# Surrogate-model predictions for materials that may not exist

## Li13Hg3I17Br6 in P-1
ML-r2SCAN results
E_f: -1.1 eV atom⁻¹

## Zr₉P₂Se₄O in P4mm, no. 99
ML-r2SCAN results
E_f: -1.5 eV atom⁻¹